Estimates, from a fitted model

# ML-estimated band gap energy [electronvolts]; ML-estimated rigidity [GPa]; ML-estimated melting temperature T_m [kelvin]; ML-estimated total thermal conductivity [W/(m K)]; ML-estimated volume per atom [Å³]
Pd0.1Se0.9 is 1.43 10 580 1.98 25.8
hafnium iron tungsten chloride HfFeWCl12 is 2.32 8.0 580 1.01 25.8
Sr3Bi1.06N0.582C0.388O0.05 is 0.70 30 1600 1.03 29.5
MgGeP2 is 2.08 33 1300 21.5 21.9
Ge0.2Sn0.8ZnCu2S4 [I-4] is 1.58 31 1300 3.88 19.74
K2PdICl3 is 1.61 7.5 740 0.99 32.0
ZnGeSbP is 1.17 37 940 6.1 23.7
H2AuF3SeNCl3 is 2.53 5.3 340 0.67 17.55
ZnTe0.94Se0.06O3 is 3.89 24 1100 1.42 14.47
indium rhodium sulfide In0.402Rh0.268S2 is 1.81 23 980 2.45 21.4
K3DyP2O8 is 7.35 30 1600 1.66 14.68
zinc barium fluoride Zn0.25Ba0.75F2 is 8.16 28 1300 1.64 16.27
Ce12La3B8N25 is 3.18 66 2100 3.75 13.66
potassium lithium nitride K0.75Li2.25N [P6/mmm, no. 191] is 1.72 19 930 4.02 15.76
Na2Hg3(GeO4)2 is 2.95 22 1000 1.77 14.45
SrLa2Zr0.5Ti2.5O10 is 3.51 72 1900 1.36 12.77
Ca3Nd0.96Er0.04Mn2O8 is 1.86 72 2000 2.01 12.14
Gd0.25Pr0.75VO4 is 3.35 42 1900 4.69 14.37
FeH3C4I2N2 is 2.42 8 630 2.42 17.67
scandium rubidium thallium telluride ScRb0.25Tl0.75Te2 is 0.70 20 1400 0.81 31.6
Mg2Hg5O7 is 2.46 25 1100 3.23 14.39
Sr3As3N7 is 3.23 48 1400 4.38 15.20
Y0.25CuGeSN0.75Cl0.04 is 1.72 41 1200 2.45 16.64
Mo0.69W0.31S1.1Se0.9 is 1.78 38 1500 32.0 18.84